Rough figures, taken from calculations and perturbed at random

compound	symmetry	system	functional	remark	result
LiTaO$_{3}$	R3c	diffusion of interstitial Br, rhombohedral, q = -1	approximate r²SCAN	In r2SCAN another form that isn't compact lies up to 0.5 eV below the one that the barrier counts from; The lowest form's or the saddle's largest moves, in the smaller cell and then in HSE06, add up to over 0.8 Å, so HSE06's value is less sure	3D migration barrier 1.75 eV
CdTe	F$\bar{4}$3m	diffusion of interstitial W, zinc-blende, q = +1, unpaired electrons: 3	approximate r²SCAN	The search reached its limit of time before it had tried every likely hop, so a lower path is likelier than usual; If the spin changes on the way, to 5 unpaired electrons, the barrier in r2SCAN could be as low as 0.75 eV	3D migration barrier 1.11 eV
GeO$_{2}$	P3$_{1}$21	diffusion of interstitial Pd, α-quartz, q = +2	approximate r²SCAN	-	migration energy barrier along the [0 0 1] direction 1.03 eV
Si$_{2}$N$_{2}$O	Cmc2$_{1}$	diffusion of interstitial As, orthorhombic, q = -1	approximate r²SCAN	-	migration energy barrier along the [0 0 1] direction 0.81 eV
SiC	F$\bar{4}$3m	diffusion of interstitial Mn, 3C, q = +2, unpaired electrons: 5	approximate r²SCAN	-	3D migration barrier 2.35 eV